ML-r2SCAN, from the Fermi surface predicts that V3SiW6 (P4/nmm) has an average plasma frequency ωp of 4.23 eV.

ML-DFT-r2SCAN predicts that triclinic LaNiCd (No. 2) has a plasma frequency of 2.93 eV.

ML-DFT-r2SCAN gives Y6CoP2Te3 (I4/mmm) a plasma frequency of 2.07 eV.

ML-DFT-r2SCAN predicts that tetragonal HfTaCu2Si4 (No. 87) has a plasma frequency of 3.42 eV.

ML-DFT-r2SCAN predicts that Co3Ni20B6 (Fm-3m) has a plasma frequency of 2.78 eV.

ML-DFT-r2SCAN gives V5Pt4Ni (P4/mmm) a plasma frequency of 4.07 eV.

ML-DFT-r2SCAN gives orthorhombic AcMgNi10 (No. 47) a plasma frequency of 3.94 eV.

ML-DFT-r2SCAN gives tetragonal Pd9AuSn2 (No. 123) a plasma frequency of 3.64 eV.

ML-DFT-r2SCAN predicts that orthorhombic Co4Si7 (No. 20) has a plasma frequency of 3.00 eV.

ML-r2SCAN+U+rVV10 gives AgCuPd2F8 (C2/m) a plasma frequency of 0.95 eV.

ML-DFT-r2SCAN predicts that orthorhombic FePd2Pt3 (No. 65) has a plasma frequency of 5.51 eV.

ML-DFT-r2SCAN predicts that LaPdSiH (Cmme) has a plasma frequency of 3.45 eV.